La₂O₃–Al₂O₃–GeO₂ glass (80.6 mol% La₂O₃, 13.6 mol% Al₂O₃, 5.8 mol% GeO₂)
functional: ML-r2SCAN with HSE06's shift
remark: a learned potential made the glass; this method failed a lab check
estimated Tauc optical gap: 5.06 eV

Ag₄Sb₅₁Se₄₅ glass (at.%)
functional: ML-r2SCAN with HSE06's shift
remark: a learned potential made the glass; this method failed a lab check
estimated Tauc optical gap: 0.71 eV

Si₀.₇₁B₀.₂₉O₁.₄N₀.₃₁ glass
functional: ML-r2SCAN with HSE06's shift
remark: a learned potential made the glass; this method failed a lab check
estimated Tauc optical gap: 5.87 eV

Si₀.₆₆Y₀.₃₄O₀.₄₇N₀.₉₁ glass
functional: ML-r2SCAN with HSE06's shift
remark: a learned potential made the glass; this method failed a lab check
estimated Tauc optical gap: 4.24 eV